ML-r2SCAN+rVV10 with HSE06 band edges predicts that a film of ScAl₃(100) [Pm-3m] on Rb₂PbCl₆(100) [Fm-3m] (remark: this method failed a lab check) has an electron Schottky barrier of 0.3 eV.